Surrogate-model predictions

Task: estimate the estimated HSE06 result for indium on the gallium site beside arsenic substituting for gallium in ZB GaAs.
Answer: binding energy (Fermi level at mid-gap) 0.03 eV

Task: estimate the ML-HSE06 result for Be on Ti's site next to K on Ti's site in anatase TiO2.
Answer: binding energy associated with Be_Ti(-2) + K_Ti(-1) → Be_Ti–K_Ti(-3) 1.26 eV

Q: What does ML-HSE06 give for Sn on W's site next to interstitial Be in bulk 2H-WS2?
A: The binding energy of the 0 complex is 2.26 eV.

Task: estimate the estimated HSE06 result for Zr on Sn's site next to Zr on Sn's site in rutile SnO2.
Answer: fixed-charge binding energy (q = 0) 0.14 eV

Q: What does ML-predicted HSE06 give for substitutional Se on the O sublattice beside Al substituting for Hf in monoclinic HfO2 in P21/c?
A: The energy lowering upon pairing, Al_Hf(+1) + Se_O(+6) → Al_Hf–Se_O(+7) is 3.64 eV.

Q: What does surrogate HSE06 give for Na on Zn's site next to Na on Zn's site in zinc-blende ZnS in F-43m?
A: The binding energy of the complex formed via Na_Zn(-1) + Na_Zn(-1) + h⁺ → Na_Zn–Na_Zn(-1) is -0.03 eV.

Q: What does ML-estimated HSE06 give for the nearest-neighbour pair of the N interstitial and a vacancy left by a missing Al atom in wurtzite AlN?
A: The pair binding energy at total charge +2 is 3.84 eV.

Task: estimate the estimated HSE06 result for Zn on Cd's site next to interstitial Mn in zinc-blende CdTe.
Answer: binding energy (positive if they attract) (Zn_Cd(0) + Mn_i(+2) → Zn_Cd–Mn_i(+2)) 0.17 eV